Estimated by a model fitted to DFT

trigonal Ni2In3(01-11)/cubic NiAl(110) interface by ML-predicted r2SCAN+rVV10 → work of separation (WoS) 2.33 J/m2
cubic VRh3(100)/hexagonal NbB2(0001) interface by ML-predicted r2SCAN+rVV10 → work of separation (WoS) 6 J/m2
cubic TiW(111) [bcc (111)]/cubic LaSn3(111) interface by ML-predicted r2SCAN+rVV10 → work of separation (WoS) 2.59 J/m2
tetragonal TiH2(112)/cubic LaAlO3(110) interface by ML-predicted r2SCAN+rVV10 (remark: this method failed a lab check: work of separation) → work of separation (WoS) 1.95 J/m2
I4/mcm CoSn2(100) on R-3m NaScO2(10-14) by ML-predicted r2SCAN+rVV10 (remark: this method failed a lab check: work of separation) → work of separation (WoS) 0.55 J/m2
tetragonal Hf2Ge(101)/monoclinic Nb2Se(001) interface by ML-predicted r2SCAN+rVV10 → work of separation (WoS) 1.77 J/m2
cubic ErMg(111)/hexagonal ScB2(10-11) interface by ML-predicted r2SCAN+rVV10 → work of separation (WoS) 2.8 J/m2
I41/amd YSi2(101) on C2/c LaNbO4(010) by ML-predicted r2SCAN+rVV10 (remark: this method failed a lab check: work of separation) → work of separation (WoS) 1.02 J/m2
rhombohedral Bi2Te2S(0001)/orthorhombic ZrO2(100) interface by ML-predicted r2SCAN+rVV10 → work of separation (WoS) 0.33 J/m2
trigonal HfS2(0001)/orthorhombic Rb2PtS2(011) interface by ML-predicted r2SCAN+rVV10 → work of separation (WoS) 0.45 J/m2
tetragonal ZrSiS(001)/monoclinic BiVO4(010) interface by ML-predicted r2SCAN+rVV10 (remark: this method failed a lab check: work of separation) → work of separation (WoS) 1.11 J/m2
I-42m V3S(110) on Fm-3m Ir(111) by ML-predicted r2SCAN+rVV10 → work of separation (WoS) 4.58 J/m2
P4/mmm FePt(100) on P21/c As2S3(010) by ML-predicted r2SCAN+rVV10 (remark: this method failed a lab check: work of separation) → work of separation (WoS) 2.3 J/m2
hexagonal LaGa2(0001)/cubic LaAlO3(110) interface by ML-predicted r2SCAN+rVV10 (remark: this method failed a lab check: work of separation) → work of separation (WoS) 1.42 J/m2
tetragonal ThOS(001)/trigonal MgO2H2(0001) interface by ML-predicted r2SCAN+rVV10 → work of separation (WoS) 0.29 J/m2
W(100) (Pm-3n)/cubic NaCl(100) interface by ML-predicted r2SCAN+rVV10 (remark: this method failed a lab check: work of separation) → work of separation (WoS) 0.55 J/m2
R-3 ScCl3(0001) on P-3m1 MgO2H2(0001) by ML-predicted r2SCAN+rVV10 → work of separation (WoS) 0.21 J/m2
Al(111)/In2O3(01−12) (corundum structure) interface by ML-predicted r2SCAN+rVV10 (remark: this method failed a lab check: a work of adhesion's change between two substrates) → interfacial cleavage energy 2.09 J/m2
tetragonal TaNi2(001)/trigonal BaMg2P2(0001) interface by ML-predicted r2SCAN+rVV10 (remark: this method failed a lab check: work of separation) → work of separation (WoS) 2.21 J/m2
cubic HoMg(110)/cubic Si(110) interface by ML-predicted r2SCAN+rVV10 (remark: this method failed a lab check: work of separation) → work of separation (WoS) 3.1 J/m2
Amm2 BaTiO3(100) on Immm K2PtS2(011) by ML-predicted r2SCAN+rVV10 → work of separation (WoS) 0.63 J/m2
cubic Ta3Al2C(110)/cubic InP(110) interface by ML-predicted r2SCAN+rVV10 (remark: this method failed a lab check: work of separation) → work of separation (WoS) 2.33 J/m2
cubic FeNi3(100)/TiSi2(001) (Cmcm) interface by ML-predicted r2SCAN+rVV10 → work of separation (WoS) 4.51 J/m2
monoclinic NbTe2(20-1)/monoclinic Ni5Ge3(110) interface by ML-predicted r2SCAN+rVV10 → work of separation (WoS) 1.33 J/m2